Students should remember that Sr$_{0.92}$Fe$_{3.92}$Mo$_{0.08}$Sb$_{12.04}$ has an ML-estimated phononic thermal conductivity of 1.17 W/(m K).
Students should remember that Ce$_{0.91}$Fe$_4$As$_{0.3591}$Sb$_{11.6109}$ has an ML-estimated phononic thermal conductivity of 2.36 W/(m K).
Students should remember that Pd$_5$CdS has an ML-estimated phononic thermal conductivity of 4.01 W/(m K).